Machine-learning estimates for possibly hypothetical materials (not calculations).

ML-HSE06 predicts that AgIrS4Zr (P2/m, monoclinic) has an estimated energy gap of 1.4 eV. ML-HSE06 predicts that AuCl4Na (C2/c, monoclinic) has an estimated energy gap of 3.0 eV. ML-HSE06 gives LiCdAsO4 (Cmcm) an estimated energy gap of 3.9 eV. ML-HSE06 gives C6Cl4F18P2Re (P2_1/c, monoclinic) an estimated energy gap of 3.7 eV.